{"compound": "RuPt3O8(001) surface", "space_group": "#71", "method": "ML-RPBE", "ΔE_N (RPBE) [eV]": 1.3}
{"compound": "MgAg5(100) surface", "space_group": "#65", "method": "ML-RPBE", "ΔE_C (RPBE) [eV]": 4.3}